Estimates, from a fitted model

For each compound: ML-estimated Debye temperature [kelvins]; ML-estimated mean atomic volume [Å³]; ML-estimated melting point [K]
Ag3As0.14In0.86S3: 150, 21, 935
Ir11Y9: 230, 19.9, 1964
W0.97Ti0.03B4.2: 784, 7.9, 2531
AsPtRh: 282, 14.8, 1458
Tl2Ru: 175, 21, 986
NiAl0.14Fe0.86: 425, 11.7, 1547
Nb2Sc: 233, 19.8, 1893
Ca3Si: 320, 32, 1264